Estimates, from a fitted model

# ML-estimated lattice constant a [Å]
HgS₀.₄₅Se₀.₅₅ (F4̄3m) is 6.132
Ba₂BiP₂ (P3̄m1) is 7.18
Mo₀.₂Re₀.₈O₂ (P4₂/mnm) is 4.550
Y6Ca8OF32 (R-3) is 6.90
Co₂GaZr₂ (P4/mbm) is 6.67
Co₇Lu₂B₃ (P6/mmm) is 5.328
Ga₆P₁₀Pb (P3₁21) is 7.84
NiSb2S (Im-3) is 6.48
Sr₂Na₂P₃NO₉ (P2₁3) is 9.28
Ca3PF3 (Pm-3m) is 4.696
CaAg₂GeO₄ (I4̄2m) is 5.845
CdK₂O₂F (Fm3̄m) is 4.585
Sn₂Os₃Gd (P6/mmm) is 6.32
DyFe₀.₄₁Mn₁.₅₉ (Fd3̄m) is 7.77
Ni₂MnIn₀.₃Fe₀.₇ (I4/mmm) is 4.578
Ge3Bi1.9Ce0.1O9 (P63/m) is 7.68
Ga₂Ni₂Ce₃P₃ (I4/mmm) is 4.241
Zn2CO4 (R-3) is 11.32
Sc₂Hg₃O₆ (R3̄c) is 4.935
SbHO3 (P6322) is 5.402
MnHgSe₄Fe₄N₄ (I4̄) is 7.23
DyTe₅Al₇ (I4/mmm) is 6.111
Sn₃Pd₂ (P3̄m1) is 4.374
MoNd₆O₁₂ (R3̄) is 10.21